These calculated values have been blurred a little, so none is exact

{"compound": "monoclinic HfO2", "space_group": "P21/c", "system": "complex formed by F incorporated on the O sublattice and Si incorporated on the Hf sublattice (FO–SiHf)", "method": "approximate HSE", "binding energy of the complex for EF at midgap (positive = bound) [eV]": 0.35}
{"compound": "4H-SiC", "system": "complex formed by F incorporated on the C sublattice and the F interstitial (F_{C}–F_{i})", "method": "approximate HSE", "binding energy of the complex for (F_{C}–F_{i})[1+] from F_{C}[2+] + F_{i}[1-] (positive = bound) [eV]": 3.96}
{"compound": "Si", "system": "Ga–vacancy pair (GaSi–VSi)", "method": "approximate HSE", "binding energy of the complex for (Ga_{Si}–v_{Si})[1+] from Ga_{Si}[1-] + v_{Si}[2+] (positive = bound) [eV]": 1.24}
{"compound": "α-Al2O3", "space_group": "R-3c", "system": "C on Al's site next to Ca on Al's site", "method": "approximate HSE", "binding energy of the complex for neutral pair from neutral constituents (positive = bound) [eV]": 4.67}